Estimated by a model fitted to DFT

{"compound": "SiC", "space_group": "P63mc", "system": "As migration by the interstitial mechanism, 4H, charge +1", "method": "ML-predicted DFT-r2SCAN", "migration barrier [eV]": 2.42}
{"compound": "HfO2", "space_group": "P21/c", "system": "Cu migration by the interstitial mechanism, monoclinic, charge 0", "method": "surrogate DFT-r2SCAN", "migration barrier [eV]": 1.91}
{"compound": "wurtzite GaN", "space_group": "P63mc, #186", "system": "N_i-Li_Ga associate", "method": "ML-predicted DFT-HSE06", "remark": "shallow levels aren't counted", "(+/0) donor level above the valence band [eV]": 1.39}
{"compound": "α-Al2O3", "space_group": "R-3c, #167", "system": "C_Al-Ag_Al associate", "method": "ML-estimated DFT-HSE06", "remark": "shallow levels aren't counted", "(-/2-) double acceptor level below the conduction band [eV]": 2.48}